Machine-learning estimates, not calculations

crystal; space group; case; functional; result
rutile SnO2; -; Sb on the Sn sublattice paired with a single B atom replacing Sn at nearest-neighbour distance; ML-predicted HSE06; defect-pair binding energy for B_Sn(0) + Sb_Sn(+1) → B_Sn–Sb_Sn(+1) 0.24 eV
wurtzite GaN; -; extra, interstitial N atom beside As substituting for Ga; estimated HSE06; fixed-charge binding energy for As_Ga(+2) + N_i(0) → As_Ga–N_i(+2) 0.45 eV
hexagonal La2O3; -; single Ge atom replacing La adjacent to the Zn-on-La substitution; estimated HSE06; complex binding energy, Ge_La(+1) + Zn_La(+1) → Ge_La–Zn_La(+2) 0.57 eV
low quartz (SiO2); -; As in place of one O atom paired with As in place of one Si atom; ML-predicted HSE06; Fermi-level-dependent binding energy at the conduction band's bottom 0.32 eV
alpha-quartz GeO2; P3121; Ca_Ge-Cu_Ge pair; surrogate HSE06; Fermi-level-dependent binding energy at the conduction band's bottom -2.51 eV
α-Al2O3; R-3c; complex of a Fe atom occupying an Al site and an O_i interstitial; estimated HSE06; E_B (neutral) 0.47 eV
cubic GaAs; -; Ge on the Ga site paired with a Hf_Ga substitution; estimated HSE06; binding energy of the 0 complex -0.24 eV
4H-SiC; -; nearest-neighbor pair of a Ga_Si substitution and silver substituting for silicon; estimated HSE06; binding energy (positive if they attract) (Ag_Si(0) + Ga_Si(0) → Ag_Si–Ga_Si(0)) 0.44 eV
anatase TiO2; -; substitutional Li on the Ti site and Zr on the Ti sublattice on neighbouring sites; ML-predicted HSE06; energy released by the reaction Li_Ti(-3) + Zr_Ti(0) → Li_Ti–Zr_Ti(-3) -0.01 eV
InGaZnO4; P2/m; complex of an In vacancy and a vacancy on the Zn site, an ordered alloy; estimated HSE06; neutral-state association energy 1.17 eV
diamond-cubic Ge; Fd-3m; S on Ge's site next to Zr on Ge's site; ML-estimated HSE06; complex binding energy for total charge +1 0.77 eV
polar orthorhombic HfO2; -; nearest-neighbour configuration of a single Li atom replacing Hf and the W_Hf substitutional defect; surrogate HSE06; binding energy for Li_Hf(-3) + W_Hf(0) → Li_Hf–W_Hf(-3) 0.17 eV
cubic BN; -; S_N-Na_i pair; ML-estimated HSE06; reaction energy gain for S_N(+1) + Na_i(0) + e⁻ → S_N–Na_i(0) 0.72 eV
MgO; Fm-3m; K at an interstitial site next to C occupying one O site; ML-HSE06; energy released by the reaction C_O(+1) + K_i(+1) → C_O–K_i(+2) 0 eV
monoclinic ZrO2; P21/c; B_Zr-O_i complex; ML-estimated HSE06; binding energy for E_F pinned at mid-gap 0.44 eV
zinc-blende ZnTe; -; Si occupying one Zn site in the first coordination shell of Mg at a site normally held by Zn; surrogate HSE06; binding energy (positive if they attract) (Mg_Zn(0) + Si_Zn(0) → Mg_Zn–Si_Zn(0)) 0.22 eV